These calculated values have been blurred a little, so none is exact

approximate HSE06 predicts that Zn hopping between interstitial positions in zirconia in P2_1/c, monoclinic (monoclinic, doubly positive) has a migration barrier (within the (1 0 0) plane) of 2.2 eV.
approximate HSE06 predicts that He hopping between interstitial positions in magnesium oxide (net charge 0) has a migration barrier (in all three dimensions) of 1.02 eV.
approximate HSE06 gives vanadium migration by the interstitial mechanism in ZnS in F-43m (zinc-blende, charge +2, unpaired electrons: 3) (remark: By the program's test, r2SCAN's top is a crossing of two electronic states, and not a smooth saddle) a migration barrier (in all three dimensions) of 1.69 eV.
approximate r2SCAN predicts that Au migration by the interstitial mechanism in GaP in F-43m (zinc-blende, charge -1) has a migration barrier (in all three dimensions) of 0.6 eV.
approximate r2SCAN predicts that Al hopping between interstitial positions in zinc oxide (triply positive) (remark: In r2SCAN a form with the displaced host atom further from the guest, or the host further rearranged, lies up to 0.3 eV below the lowest compact form) has a migration barrier (within the (0 0 1) plane) of 1.9 eV.
approximate HSE06 predicts that Be hopping between interstitial positions in tin monoxide in P4/nmm, tetragonal (tetragonal, doubly positive) has a migration barrier (within the (0 0 1) plane) of 1.19 eV.
approximate r2SCAN predicts that diffusion of Al-site Mg via Al vacancies in aluminum arsenide (net charge -4) (remark: The guest and the vacancy have formal charges of one sign, so they may repel, and be kept together only by the definition; In r2SCAN a form with the empty site further from the guest, or the host further rearranged, lies up to 0.3 eV below the lowest compact form; The r2SCAN search in 216 sites also met a path whose top is at only about 1.5 eV) has a migration barrier (in all three dimensions) of 1.77 eV.
approximate HSE06 gives Pd hopping between interstitial positions in beryllium oxide in P6_3mc, hexagonal (wurtzite, doubly positive) a migration barrier (in all three dimensions) of 0.95 eV.
approximate HSE06 gives Pd hopping between interstitial positions in yttrium fluoride in Pnma, orthorhombic (orthorhombic, doubly positive, unpaired electrons: 2) (remark: If the spin changes on the way, to 0 unpaired electrons, the barrier in HSE06 could be as low as 1.63 eV) a migration barrier (along [0 1 0]) of 1.56 eV.
approximate r2SCAN predicts that B hopping between interstitial positions in titanium dioxide in I4_1/amd, tetragonal (anatase, triply positive) has a migration barrier (in all three dimensions) of 1.03 eV.
approximate r2SCAN predicts that Zr hopping between interstitial positions in gallium arsenide (singly positive, unpaired electrons: 3) (remark: If the spin changes on the way, to 1 unpaired electrons, the barrier in r2SCAN could be as low as 1.26 eV) has a migration barrier (in all three dimensions) of 2.1 eV.
approximate r2SCAN predicts that diffusion of Co-site Al via Co vacancies in cobalt disilicide in Fm-3m, cubic (fluorite-type) has a migration barrier (in all three dimensions) of 3.24 eV.